formula, method, remark, W_sep [J/m^2]
Ta-ended TaN (10−11) (tungsten carbide structure)–Pt (111) interface, ML-r²SCAN+rVV10, this method failed a lab check, 5.44
SrSnO3 (001) (orthorhombic perovskite type)–TiN (001) interface, ML-r²SCAN+rVV10, this method failed a lab check, 2.04
Ba(110) on MgF2(110) (rutile structure), ML-r²SCAN+rVV10, this method failed a lab check, 0.68
SrSnO3 (001) (orthorhombic perovskite type)–Ag (111) interface, ML-r²SCAN+rVV10, this method failed a lab check, 1.03
Ta(110) on Hf-ended HfB2(0001) (aluminium diboride structure), ML-r²SCAN+rVV10, this method failed a lab check, 4.86
ZnAl2O4 (001) (spinel type)–Ag (001) interface, ML-r²SCAN+rVV10, this method failed a lab check, 0.75
AlF3 (11−20) (rhombohedral trifluoride type)–Au (001) interface, ML-r²SCAN+rVV10, this method failed a lab check, 0.26
HfSi (210) (FeB type)–NiAl (110) interface, ML-r²SCAN+rVV10, this method failed a lab check, 2.83
Sn(100) on Na2O(111) (antifluorite structure), ML-r²SCAN+rVV10, this method failed a lab check, 0.45
TiSi (001) (FeB type)–V (110) interface, ML-r²SCAN+rVV10, this method failed a lab check, 4.10
Au(111) on Ti-ended Ti2GaC(0001) (211 MAX structure), ML-r²SCAN+rVV10, this method failed a lab check, 4.33
Ag(111) on Li3PO4(110) (lithiophosphate structure), ML-r²SCAN+rVV10, this method failed a lab check, 0.44
HfC (110) (rock salt type)–Ti (0001) interface, ML-r²SCAN+rVV10, this method failed a lab check, 5.57
MgWO4 (−111) (wolframite type)–RuAl (110) interface, ML-r²SCAN+rVV10, this method failed a lab check, 1.11
MoO2 (100) (tugarinovite type)–In (101) interface, ML-r²SCAN+rVV10, this method failed a lab check, 0.90
Si-ended CoSi (111) (FeSi type)–RuAl (110) interface, ML-r²SCAN+rVV10, this method failed a lab check, 3.85
Na(110) on Al2O3(100) (β-gallia structure), ML-r²SCAN+rVV10, this method failed a lab check, 0.30
LaGaO3 (010) (orthorhombic perovskite type)–Y (0001) interface, ML-r²SCAN+rVV10, this method failed a lab check, 3.93
YOF (0001) (rhombohedral oxyfluoride type)–Ni (001) interface, ML-r²SCAN+rVV10, this method failed a lab check, 0.62
SiO2 (101) (α-cristobalite structure)–NiAl (110) interface, ML-r²SCAN+rVV10, this method failed a lab check, 0.23
Cu(111) on SrMoO3(110) (cubic perovskite structure), ML-r²SCAN+rVV10, this method failed a lab check, 1.50
HfC (110) (rock salt type)–TiN (001) interface, ML-r²SCAN+rVV10, this method failed a lab check, 2.92
MoSi2 (001) (molybdenum disilicide type)–Pd (111) interface, ML-r²SCAN+rVV10, this method failed a lab check, 4.58
C-ended MoC (0001) (tungsten carbide type)–RuAl (110) interface, ML-r²SCAN+rVV10, this method failed a lab check, 5.91